Estimates for ideal, clean interfaces

Formula & Functional & Remark & Work of separation W$_{sep}$ [J/m2] \\
\hline
film of tetragonal CoSn$_{2}$(100) on tetragonal CaMoO$_{4}$(101) & estimated r2SCAN+rVV10 & this method failed a lab check: work of separation & 0.53 \\
I4/mmm Mn2Au(001) on Fm-3m K2PdCl6(100) & estimated r2SCAN+rVV10 & this method failed a lab check: work of separation & 1.76 \\